ML-r2SCAN gives BeSrPtH6 (space group F-43m) an energy separation between the two highest valence bands of 0.703 eV. ML-r²SCAN+rVV10 gives C16H15NO4S (space group P-1) an energy separation between the two highest valence bands of 0.070 eV. ML-r²SCAN+rVV10 predicts that MgBe2WN4 (space group I-42m) has an energy separation between the two highest valence bands of 0.157 eV. ML-r²SCAN+rVV10 predicts that Cs2YScS4 (space group #10) has an energy separation between the two highest valence bands of 0.000 eV.